Compound & Space group & Functional & Result \\
\hline
tetragonal Sn$_2$Al$_3$As$_5$ & P-4c2 & ML-r²SCAN & r2SCAN electronic dielectric constant 11 \\
triclinic Ta$_3$MgI$_3$Br$_4$ & P1 & ML-r²SCAN & r2SCAN electronic dielectric constant 5.6 \\
triclinic ScGeBO$_5$ & P-1 & ML-r²SCAN & clamped-ion dielectric permittivity ε(∞) 3.8 \\
rhombohedral Ag$_3$InF$_6$ & R-3c & ML-HSE & clamped-ion dielectric permittivity ε(∞) 2.6 \\